Cd6ZrSe8 in P-3m1 by ML-r2SCAN+rVV10 => valence-band hole effective mass 0.65 m_0
RbPaTiO5 in C2/c by ML-r²SCAN => valence-band hole effective mass 2.43 m_0
CdSiSb2ClF15 in P2_1 by ML-r2SCAN+rVV10 => valence-band hole effective mass 25.7 m_0
Y8AlGa7O22 in P212121 by ML-r²SCAN => valence-band hole effective mass 2.37 m_0
CaCrO(PO4) in C2/c by ML-r2SCAN+U => valence-band hole effective mass 4.0 m_0
Ag2Au3Sc5O10 in Cmcm by ML-r²SCAN => valence-band hole effective mass 1.27 m_0
SrGd2BeO5 in Pna2_1 by ML-r²SCAN => valence-band hole effective mass 3.5 m_0
C14H18F4GeN2 in C2/m by ML-r2SCAN+rVV10 => valence-band hole effective mass 6.2 m_0
ordered Cs2Rb0.5K0.5Bi in I-42d by ML-r2SCAN+rVV10 => valence-band hole effective mass 1.98 m_0
CaBiSe2Cl in C2/m by ML-r2SCAN+rVV10 => valence-band hole effective mass 1.13 m_0
Hg3Ga2S6 in C2 by ML-r²SCAN => valence-band hole effective mass 1.02 m_0
CrThS3 in Pnma by ML-r²SCAN => valence-band hole effective mass 3.7 m_0
Y2Te3 in P2_1/m by ML-r2SCAN+rVV10 => valence-band hole effective mass 0.58 m_0
K6PoH6S2 in Cmcm by ML-r2SCAN+rVV10 => valence-band hole effective mass 4.7 m_0
PbScO2Cl in P1 by ML-r²SCAN => valence-band hole effective mass 2.37 m_0
Ba6SnO8 in Fm-3m by ML-r²SCAN => valence-band hole effective mass 1.52 m_0
Zn3Si2O7 in C222_1 by ML-r²SCAN => valence-band hole effective mass 4.2 m_0
C4F14Cl2N2Pd in P2_1/c by ML-r2SCAN+rVV10 => valence-band hole effective mass 19.7 m_0
SbSiSe in P2_1/c by ML-r²SCAN => valence-band hole effective mass 0.71 m_0
ordered Rb1.5Na0.5BeF4 in P-3m1 by ML-r2SCAN+rVV10 => valence-band hole effective mass 17.6 m_0
Sb2CoMnO6 in C2/c by ML-r2SCAN+U, averaged at 300 K => ⟨m_h*⟩ 4.5 m_0
PbCdCl4 in I41/amd by ML-r2SCAN+rVV10 => valence-band hole effective mass 1.77 m_0
Ca2YAlTe5 in Cmc2_1 by ML-r2SCAN+rVV10 => valence-band hole effective mass 0.75 m_0
C9H10BF3Br3Sb in P2_1 by ML-r2SCAN+rVV10 => valence-band hole effective mass 3.8 m_0
Ag2AuSbS4 in Pmn2_1 by ML-r2SCAN+rVV10 => valence-band hole effective mass 0.94 m_0
Y2HfO4S in P2_1/c by ML-r2SCAN+rVV10, averaged at 300 K => ⟨m_h*⟩ 1.12 m_0
MnMoV4O12 in C2 by ML-r2SCAN+U => valence-band hole effective mass 6.8 m_0
RbTlMo2O8 in P-3m1 by ML-r²SCAN => valence-band hole effective mass 4.3 m_0
Cs2ZnZrSe4 in Fddd by ML-r2SCAN+rVV10 => valence-band hole effective mass 1.68 m_0
Na2UO2Cl4 in C2/m by ML-r2SCAN+rVV10 => valence-band hole effective mass 4.0 m_0
C10H14O4 in C2 by ML-r2SCAN+rVV10 => valence-band hole effective mass 6.7 m_0
AsCd2GaTe4 in P1 by ML-HSE06 with spin-orbit coupling where it matters, averaged at 300 K, over all directions => HSE06 mean hole effective mass m_h* 0.54 m_0